This document contains no calculations or measurements, only machine-learned estimates of what each named method would give. Some random noise has been added.

We consider S occupying one Si site at the junction of LaSn3 (relaxed from COD 5910073) and Si(110) (remark: an idealized interface), for which the surrogate r2SCAN bulk-to-interface segregation energy is about -2.8 eV.
The surrogate r2SCAN value of the interfacial segregation energy (energy at the preferred interface site, taking the semiconductor interior as zero) for a substitutional N atom at the junction of Zr5Ge3 (Mn5Si3 type) and SiGe(001) (remark: an idealized interface) is -5.4 eV.
Modelling the Al-on-Si substitution at the interface that Si(001) forms with ZrW2 (relaxed from COD 1540828) (remark: an idealized interface) with surrogate r2SCAN, one finds that the segregation energy (final minus initial energy as the dopant leaves the semiconductor interior for the best interface site) is -1.16 eV.
Modelling N substituting for Si at the interface that SiGe(001) forms with ErSi (CrB type) (remark: an idealized interface) with surrogate r2SCAN, one finds that the segregation energy per dopant atom is -4.6 eV.
Modelling a single F interstitial where V5Si3 meets SiGe(110) (remark: an idealized interface) with surrogate r2SCAN, one finds that the interface segregation energy (lowest-energy interface site minus semiconductor bulk site) is -1.0 eV.
